However they are worded, all statements below give machine-learned estimates of the named method's results, not calculations or measurements. Some random noise has been added.

Surrogate r²SCAN+rVV10 puts the interfacial work of separation (both surfaces relaxed, impurity retained by the one that binds it more strongly) for Ag (001) on TaSi2 (11-21) with Cl at 11.3 atoms per nm² trapped beneath the film (remark: this method has passed no lab check, and failed one on pairs that react) at 0.92 J/m².
With the surrogate r²SCAN+rVV10 functional, the relaxed separation work for an interface holding B at an areal density of 7.1 nm^-2 between W (110) and Nb2C (0001) (remark: this method has passed no lab check, and failed one on pairs that react) works out to 6.3 J/m².
Method: surrogate r2SCAN meta-GGA; property: interfacial work of separation (both surfaces relaxed, impurity retained by the one that binds it more strongly); structure: the Cu (111)/Al-terminated Nb2AlC (0001) stack with O at 6.7 atoms per nm² between the layers (remark: not checked against measurements); value: 1.6 J/m².
If surrogate r²SCAN+rVV10 is used for the V (110)/TeO2 (101) junction incorporating Mn impurities at 1.3e15 cm⁻² (remark: this method failed a lab check: a work of adhesion's change between two substrates), the resulting relaxed separation energy per unit area is 3.59 J/m².
For a system consisting of an overlayer of Ag (001) on TeO2 (101) with S at 7.0 atoms per nm² at the buried interface (remark: not checked against measurements), the surrogate r2SCAN meta-GGA work of separation (relaxed, with the impurity staying on whichever surface gives the lower energy) is 0.08 J/m².
